Predictions of a model fitted to DFT for real and hypothetical materials

We ran ML-HSE on a substitutional Th impurity at the O site in AuSeO$_{3}$ in P$\bar{1}$ (remark: further charges may be stable) and found that its (1-/0) acceptor level above the valence band is 1.71 eV.